ML-r2SCAN+rVV10 gives the (33-1) surface of MgBeAl4B4Se7S7 (Cc) a γ_surf of 0.62 J/m^2.
ML-r2SCAN+rVV10 predicts that amorphous Zn83P17 oxide (remark: a learned potential made the glass) has an E of 81 GPa.
ML-r2SCAN+rVV10 with HSE06 band edges gives R-3 ScCl3(0001) on Cmce Bi2TeO6(010) an Ev(ScCl₃) - Ev(Bi₂TeO₆) of -1.00 eV.
ML-DFT (r2SCAN) gives amorphous Ge84Al16 oxynitride with 23% N (remark: a learned potential made the glass) a ΔE_form of -1.85 eV per atom.
ML-r2SCAN+rVV10 gives bilayer LiPH2O2 (remark: this method failed a lab check) a work of adhesion (Wad) of 0.153 J/m^2.
an ML model of a dielectric-dependent hybrid with spin–orbit coupling gives SrSn0.75Ge0.25O3/PbSnO3 on LaLuO3(001) (remark: this method failed a lab check) an Ec(PbSnO₃) - Ec(SrSn₀.₇₅Ge₀.₂₅O₃) of 0.44 eV.
ML-r2SCANh predicts that AgCu2TaO4 (P-42m) has a high-frequency relative permittivity of 4.29.
ML-DFT (r2SCAN) gives Ni₅Rh₂V₂ (#2) a ħω_p of 2.76 eV.
ML-DFT (r2SCAN) predicts that Si₄Y₃Zr (#11) has a ΔEf of -0.90 eV per atom.
ML-r2SCAN+rVV10 predicts that Cr (110) in contact with Pd-terminated delafossite-structured PdCoO₂ (0001) (remark: this method failed a lab check) has a separation work of 5.32 J/m^2.
ML-DFT (r2SCAN) predicts that NiNp₇ (#139) has a B0 of 82 GPa.
ML-r2SCAN+rVV10 gives amorphous B61C22N11H6 at 2.468 g/cm³ (remark: a learned potential made the glass) an E of 331 GPa.